Surrogate-model predictions

| compound | symmetry | case | theory | migration barrier [eV] |
|---|---|---|---|---|
| HfO2 | P21/c | vanadium migration by the interstitial mechanism, monoclinic, charge +3 | ML-HSE06 | 2.53 |
| BeO | P63mc | Te migration by the vacancy mechanism, wurtzite, on O's site, paired with a vacancy of O, charge +2 | ML-estimated r2SCAN | 3.89 |
| 3C-silicon carbide | F-43m | Mg–vacancy pair moving on the Si sublattice, q = -1 | estimated r2SCAN | 4.33 |
| Ga2O3 | C2/m | Mn migration by the vacancy mechanism, β-phase, on Ga's site, paired with a vacancy of Ga, charge -4 | estimated r2SCAN | 1.97 |
| ZnTe | F-43m | Pd migration by the interstitial mechanism, zinc-blende, charge +1 | ML-estimated r2SCAN | 0.26 |
| zinc-blende ZnSe | F-43m | S–vacancy pair moving on the Se sublattice, q = +2 | estimated r2SCAN | 1.47 |
| zinc-blende gallium antimonide | F-43m | Cd–vacancy pair moving on the Ga sublattice, q = +2 | ML-r2SCAN | 1.66 |
| zinc-blende boron nitride | F-43m | Ge diffusing interstitially, q = -2 | ML-predicted r2SCAN | 2.25 |
| C | Fd-3m | Cr migration by the interstitial mechanism, diamond-cubic, charge +1 | estimated HSE06 | 2.08 |
| ZrO2 | P42/nmc | Cl migration by the interstitial mechanism, tetragonal, charge +3 | surrogate r2SCAN | 1.51 |
| bixbyite scandium oxide | Ia-3 | Pd diffusing interstitially, q = +1 | surrogate r2SCAN | 1.28 |
| tetragonal tin monoxide | P4/nmm | Re diffusing interstitially, q = +1 | ML-estimated HSE06 | 1.29 |
| tetragonal strontium titanate | I4/mcm | Re diffusing interstitially, q = +2 | ML-r2SCAN | 2.17 |
| rock-salt titanium nitride | Fm-3m | Cl–vacancy pair moving on the N sublattice | surrogate r2SCAN | 3.75 |
| corundum alumina | R-3c | Mn diffusing interstitially, q = +2 | ML-predicted r2SCAN | 3.42 |
| MoS2 | P63/mmc | W migration by the interstitial mechanism, bulk 2H, charge +3 | estimated r2SCAN | 1.41 |
| Ir | Fm-3m | Cr migration by the vacancy mechanism, fcc, on Ir's site, paired with a vacancy of Ir | estimated r2SCAN | 2.42 |
| zinc-blende gallium phosphide | F-43m | S diffusing interstitially, q = +2 | estimated HSE06 | 1.48 |
| ZnO | P63mc | Mo migration by the interstitial mechanism, wurtzite, charge +1 | ML-predicted r2SCAN | 0.94 |
| bcc molybdenum | Im-3m | Cd–vacancy pair moving on the Mo sublattice | ML-predicted r2SCAN | 1.59 |
| rock-salt magnesium oxide | Fm-3m | P–vacancy pair moving on the O sublattice, q = -1 | ML-r2SCAN | 4.91 |
| zinc-blende cadmium telluride | F-43m | Ti–vacancy pair moving on the Cd sublattice, q = -1 | ML-estimated HSE06 | 1.59 |
| α-quartz silica | P3221 | Au diffusing interstitially, q = +3 | surrogate r2SCAN | 0.7 |
| diamond-cubic silicon | Fd-3m | Pt diffusing interstitially, q = +1 | ML-r2SCAN | 0.33 |
| bixbyite indium oxide | Ia-3 | C–vacancy pair moving on the O sublattice, q = +2 | surrogate r2SCAN | 1.8 |
| rock-salt tantalum carbide | Fm-3m | Mn–vacancy pair moving on the C sublattice | ML-predicted r2SCAN | 4.12 |
| zircon-type hafnium silicate | I41/amd | Br–vacancy pair moving on the O sublattice, q = +1 | estimated HSE06 | 4.47 |
| orthorhombic nickel monosilicide | Pnma | Ru–vacancy pair moving on the Si sublattice | ML-r2SCAN | 1.82 |
| wurtzite gallium nitride | P63mc | W diffusing interstitially, q = +6 | surrogate HSE06 | 2.2 |
| rutile germanium dioxide | P42/mnm | Be diffusing interstitially, q = +2 | ML-estimated r2SCAN | 0.63 |
| ZnS | F-43m | Al migration by the interstitial mechanism, zinc-blende, charge +1 | ML-predicted r2SCAN | 1.09 |
| zinc-blende boron arsenide | F-43m | Y–vacancy pair moving on the B sublattice, q = +1 | estimated r2SCAN | 4.05 |